# Machine-learning estimates for materials that may not exist (not simulated directly)

With ML-r2SCAN, we obtain for amorphous 41.5Al₂O₃–46.2TiO₂–12.3Nb₂O₅ (mol%) (remark: a learned potential made the glass) an εs of 16.1.